Compound & Symmetry & Case & Theory & Surface formation energy [J/m^2] \\
\hline
Be14Fe5HfNi7Pt21 & P-1 & (1 0 0) facet & ML-DFT (PBEsol) & 2.19 \\
B5CLa & P4mm & (1 0 1) facet & ML-DFT (r2SCAN) & 1.76 \\
La7S & Cmcm & (023) surface & ML-r2SCAN+rVV10 & 0.87 \\
AsO4PtS4Tm & P-4m2 & (0 0 1) facet & ML-DFT (r2SCAN) & 0.39 \\